Predictions of a model fitted to DFT for materials that may not exist (not first-principles results):

At the ML-r²SCAN level, PrRhSi2 in Immm, No. 71 shows an ε″(633 nm) of 15.1.

At the ML-r²SCAN level, Y6Zn9Ag10 in P2/m, No. 10 shows an ε″(633 nm) of 12.8.